Q: What does ML-RPBE give for the (001) surface of ZrNbP2 [Amm2]?
A: The ΔE_H (RPBE) is -0.6 eV.